Within ML-r2SCAN+rVV10, Sr15HfSe48 in C2 is found to have a shear modulus of 14.2 GPa.
BaPd2Si2 in P4/nmm, #129 was studied in ML-DFT (r2SCAN), where its shear modulus equals 31.8 GPa.
Within ML-DFT (r2SCAN), FrPd2As2 in Cmcm, #63 is found to have a shear modulus of 13.4 GPa.
Within ML-r2SCAN+U, CrSb(PO4)2 in P21/m is found to have a shear modulus of 37.0 GPa.
Sc2PdN in R-3m, #166 was studied in ML-DFT (r2SCAN), where its shear modulus equals 62 GPa.
Within ML-r2SCAN+rVV10, C4H8SbOPS2 in P-1, #2 is found to have a shear modulus of 6.7 GPa.
Within ML-DFT (r2SCAN), V3C2H in R-3m, #166 is found to have a shear modulus of 166 GPa.
ScVO(PO4) in C2/c, #15 was studied in ML-r2SCAN+U, where its shear modulus equals 70 GPa.
Hf3Sc3TaV9O26 in P1, #1 was studied in ML-r2SCAN+U, where its shear modulus equals 84 GPa.
CsYSnS4 in P212121, #19 was studied in ML-DFT (r2SCAN), where its shear modulus equals 12.9 GPa.
YAlSe3 in Cmc21, #36 was studied in ML-r2SCAN+rVV10, where its shear modulus equals 15.0 GPa.
Rb3Al3SbAs2P in I-42d, #122 was studied in ML-r2SCAN+rVV10, where its shear modulus equals 24.0 GPa.
C7H13BF3N in P21/m was studied in ML-r2SCAN+rVV10, where its shear modulus equals 5.4 GPa.
Ca4Gd3ZrGa5O18 in Cc was studied in ML-DFT (r2SCAN), where its shear modulus equals 63 GPa.
Hf4Ba3P5 in P-42m, #111 was studied in ML-DFT (r2SCAN), where its shear modulus equals 31.2 GPa.
Hf2Pd4ZnAl in P31m, #157 was studied in ML-DFT (r2SCAN), where its shear modulus equals 45.3 GPa.
Within ML-r2SCAN+U, AsScMgO4 in Pnma, #62 is found to have a shear modulus of 60 GPa.
Within ML-DFT (r2SCAN), ZrCoIrSn in F-43m, #216 is found to have a shear modulus of 76 GPa.
CuPt21Rh2 in Pn-3, #201 was studied in ML-DFT (r2SCAN), where its shear modulus equals 70 GPa.
Au2InSn in Pm, #6 was studied in ML-DFT (r2SCAN), where its shear modulus equals 17.4 GPa.
P3CrO6 in Ia-3, #206 was studied in ML-r2SCAN+U, where its shear modulus equals 24.6 GPa.
MgLaIO6 in P321, #150 was studied in ML-r2SCAN+rVV10, where its shear modulus equals 54 GPa.
Within ML-DFT (r2SCAN), Na2SiBa in Cmcm, #63 is found to have a shear modulus of 13.0 GPa.
NdMgSn2 in P4/mmm, #123 was studied in ML-DFT (r2SCAN), where its shear modulus equals 27.3 GPa.